ML-r2SCAN+U+rVV10 gives ScVO₂Cl₂ [Pmm2] a hole effective mass of 5.8 m₀.
ML-r2SCAN+rVV10 predicts that the Na(100)/BaSe(100) interface (remark: this method failed a lab check) has a separation work of 0.35 J m⁻².
ML-r²SCAN predicts that La₂AgSi [Amm2] has an intraband plasma frequency of 2.12 eV.
ML-r2SCAN+rVV10 predicts that a-Si₀.₇₄Ba₀.₂₆O₀.₅₂N₀.₈₁₃ (remark: a learned potential made the glass) has a density ρ of 3.73 g/cc.
ML-r²SCAN gives Ni₉PdPt₂W₃ [P6̄2m] a modulus of rigidity (G) of 96 GPa.
ML-HSE06 predicts that the (221) surface of KPbRhO4 [Pn-3m] (from the bulk band edges) has an ionisation energy of 5.17 eV.
ML-r²SCAN predicts that CaSrMg₄N₄ [P3̄m1] has an electronic part of the relative permittivity at the r²SCAN level of 5.26.
ML-r²SCAN predicts that Mg₃ZnGa₂ [P3̄m1] has a formation energy from the elements of -0.09 eV per atom.